Surrogate-model predictions

Calculations on a nearest-neighbor pair of a missing strontium atom and tungsten at a strontium site in tetragonal SrTiO3 with ML-predicted HSE06 (remark: shallow levels aren't counted) yield a +1/0 thermodynamic level (from VBM) of 2.35 eV.